Predictions of a model fitted to DFT for known or invented materials (not first-principles results):

amorphous Se54Ni46 oxide by ML-r2SCAN+rVV10 (remark: a learned potential made the glass) → density 4.50 g/cm³
75.6HfO2–16.3P2O5–8.1TiO2 glass (mol%) by ML-r2SCAN with HSE06's shift (remark: a learned potential made the glass; this method failed a lab check) → predicted Tauc gap 4.54 eV
ZnCdSe (56.25% Zn)/InP heterojunction (substrate: InP(001)) by ML-HSE06 with spin–orbit coupling (remark: this method failed a lab check) → hole barrier from the first layer into the second -0.35 eV
NaBiO2 (C2), Na self-interstitial (Na_i) by ML-hybrid DFT (HSE06) (remark: further charges may be stable) → transition level above valence band (+1/0) 2.31 eV
La0.5Y0.5Al0.75In0.25O3/CaZr0.75Sn0.25O3 on SrTiO3(001) by an ML model of a dielectric-dependent hybrid with spin–orbit coupling (remark: this method failed a lab check) → electron barrier from the first layer into the second -0.60 eV
NiIrSe3 (R-3m) by ML-r2SCAN+rVV10 → formation energy -0.31 eV per atom
AlGaTeO2 (I-42m) by ML-hybrid DFT (HSE06) → electronic permittivity 5.42
LuTlO3 (C2/c), O vacancy (V_O), in the growth limit that most favours this defect by ML-r2SCAN with HSE06 band edges (remark: further charges may be stable) → formation energy with Fermi level in mid gap 0.34 eV
Nd5Se6 (C2/m), (15-1) surface by ML-DFT (r2SCAN) → work function 2.87 eV
AlGaN2(000-1)/EuSi2 interface by ML-DFT (r2SCAN) → interface energy 0.76 J/m²
Cu2Ge3O8 (C2/m), (13-1) facet by ML-r2SCAN+U → ionization energy 7.14 eV
Be2In4Ag4Te9S4 (P-4) by ML-r2SCAN+rVV10 (remark: without LO-TO splitting) → highest zone-center phonon 545 cm⁻¹